Learned estimates of DFT results for possibly hypothetical materials (not simulated directly)

ML-r²SCAN run on Mg5RhGa2 [Pbam] finished: free-carrier plasma frequency = 4.60 eV
ML-r²SCAN run on Ba2Eu2Al4PdPt [P4/nmm] finished: free-carrier plasma frequency = 2.20 eV
ML-r²SCAN run on ZnHf4N5 [C2/m] finished: ħω_p (r²SCAN) = 4.77 eV
ML-r2SCAN+rVV10 run on Tl2SbN [P4/nmm] finished: free-carrier plasma frequency = 2.17 eV
ML-r²SCAN run on CrPd9Ga2 [P4/mmm] finished: free-carrier plasma frequency = 3.15 eV
ML-r²SCAN run on CaCu3Mg4H12 [Im-3] finished: free-carrier plasma frequency = 3.04 eV
ML-r²SCAN run on BaAgAu2Zn4 [R-3m] finished: free-carrier plasma frequency = 5.37 eV
ML-r²SCAN run on La6CoBi4SbPt2 [Pm] finished: free-carrier plasma frequency = 0.90 eV
ML-r²SCAN run on Ca3Zn2Si4 [C2/m] finished: free-carrier plasma frequency = 2.64 eV
ML-r²SCAN run on Sr2AgCdSnBi [P3m1] finished: free-carrier plasma frequency = 0.83 eV
ML-r²SCAN run on HfV2GaIr4 [Imma] finished: free-carrier plasma frequency = 3.18 eV
ML-r²SCAN run on Ag5Zn3 [Cmmm] finished: free-carrier plasma frequency = 8.49 eV